Rough figures, taken from calculations and perturbed at random.

Here the shift in the Schottky barrier for electrons for a-Ti0.50Si0.50/Si interface model 11 with Al_Si in plane 3 (site 1, 4 Si in the first shell) is given by approximate HSE06 (Ansatz, unrelaxed, k points: 2) as about 0.45 eV.
The approximate r2SCAN+rVV10 with HSE06 band edges n-type barrier height for P213 cobalt monosilicide (100) deposited on Ia-3 indium oxide (100) (remark: this method failed a lab check: a barrier's change between two metals on one substrate) is -0.4 eV.
Question: For a Σ19(331) grain boundary in Rh with N in hole 1, what is the E_seg per defect in approximate r2SCAN (Ansatz, on a learned potential's structure, coarse mesh)? Answer: about -0.8 eV.
For vacancy-assisted diffusion of substitutional magnesium on hafnium sites in polar orthorhombic hafnium dioxide (-6 charge state) (remark: The guest and the vacancy have formal charges of one sign, so they may repel, and be kept together only by the definition), the migration barrier along [0 0 1] expected from approximate HSE06 is 2.55 eV.
In the case of Hf migration by the interstitial mechanism in SnO (P4/nmm, tetragonal, charge +2) (remark: r2SCAN's barrier changed by +0.37 eV from the smaller supercell to the larger, so it may not be converged in the cell's size; In r2SCAN a form with the displaced host atom further from the guest, or the host further rearranged, lies up to 0.5 eV below the lowest compact form), the (0 0 1) in-plane migration barrier from approximate r2SCAN is about 2.1 eV.
The table lists the approximate r2SCAN segregation energy from bulk Si0.75Ge0.25 for the Si-on-Si0.75Ge0.25(001) heterojunction with S incorporated on an interfacial Ge or Si lattice site (0.83×10¹⁴ atoms/cm²) (remark: the alloy is an ordered stand-in) as 0.00 eV.
In the approximate r2SCAN description of a defect pair of substitutional aluminum on the yttrium site and substitutional fluorine on the oxygen site in cubic yttrium(III) oxide, the lowest energy found relative to the nearest-neighbour configuration for defects 4.97 Å apart in charge state +1 is 0.5 eV.
The approximate HSE06 prediction for the pairing energy (E_F at the CBM, > 0 is attractive) of a defect pair of substitutional zirconium on the hafnium site and substitutional zirconium on the hafnium site in ferroelectric orthorhombic hafnium dioxide is about -0.20 eV.
Approximate HSE06 energy change on moving from the main interface site to an interstitial site in the bulk of germanium for an interstitial copper impurity at the film-substrate interface of Si0.5Ge0.5 on Ge(001) (1.55×10¹⁴ atoms/cm²) (remark: another sort of site lies lower; the alloy is an ordered stand-in): 0.3 eV.
The (0 0 1) in-plane migration barrier for Cu_i diffusion in bulk 2H-molybdenum(IV) sulfide (+1 charge state), according to approximate HSE06, is 0.26 eV.
As for the interface between indium(101) and hafnium oxide (210) (polar orthorhombic hafnia type) (remark: this method failed a lab check: a work of adhesion's change between two substrates), the ideal work of separation (W_sep) with approximate r2SCAN+rVV10 comes out at 0.70 J/m^2.
We report the approximate r2SCAN energy difference ΔE (As site in the 2nd GaAs atomic plane minus main interfacial site) for bismuth substituted for arsenic at the interface of In0.25Ga0.75As grown on GaAs(001) (1.56×10¹⁴ atoms/cm²) as 0.01 eV.
The approximate r2SCAN+rVV10 with HSE06 band edges number for the conduction band discontinuity ΔE_c (positive if higher in In2Se3-oct) of In2Se3-oct on TeO2 is -2.2 eV.
The approximate r2SCAN number for the (0 0 1) in-plane migration barrier of vacancy-assisted diffusion of substitutional nitrogen on selenium sites in bulk 2H-tungsten(IV) selenide (+1 charge state) is 3.22 eV.
The segregation energy from bulk InP for a substitutional Sb impurity (As or P site) at the In0.5Ga0.5As/InP(001) interface (1.43×10¹⁴ atoms/cm²), according to approximate HSE06, is about -0.03 eV.
In approximate HSE06 + SOC, the segregation energy relative to the bulk associated with substitutional S on Ge site 7 (3 Ti, 1 Ge and 2 Si neighbors) in plane 1 of the amorphous Ti0.50(Si,Ge)0.50/Si0.5Ge0.5 contact (wide sample 2) is about -2.47 eV.
Our approximate r2SCAN+rVV10 with HSE06 band edges estimate of the valence band discontinuity ΔE_v (positive if higher in WS2) for a vertical germanium selenide/tungsten disulfide heterostructure of monolayers (remark: this method failed a lab check: barrier for holes) is -0.62 eV.
